Values estimated by a neural network for possibly hypothetical materials (not simulated directly).

BaInGaS4 in I-4, No. 82
functional: ML-DFT-HSE06
predicted energy gap: 3.5 eV

La3PdPt2Zn3 in P-62m
functional: ML-DFT-r2SCAN
B_0: 87 GPa

a-Mg2Y2O5/SiGe3
functional: ML-r2SCAN with hybrid band edges
remark: a learned potential made the glass; this method failed a lab check
conduction band offset (barrier for electrons): 2.2 eV

HfSi deposited on CdS (000-1)
functional: ML-DFT-r2SCAN
interface energy: -0.2 J m⁻²

YCu2ScTe4 in I-4, No. 82, at 300 K
functional: ML-r2SCAN+rVV10
phonon thermal conductivity of the isotopically pure crystal: 1.1 W/mK

Mg2Pt4Al3 in Cmce, No. 64
functional: ML-DFT-r2SCAN
B_0: 145 GPa

MnBr2 in P63/mmc, No. 194, temperature: 300
functional: ML-r2SCAN+D4
isotope-pure κ_ph at room temperature, averaged over directions (BTE, r2SCAN): 2.8 W/mK

Sr3Zn8I2O18 in R3m, interstitial O
functional: ML-DFT-HSE06
remark: further charges may be stable
donor level (1+/0) above E_v: 1.0 eV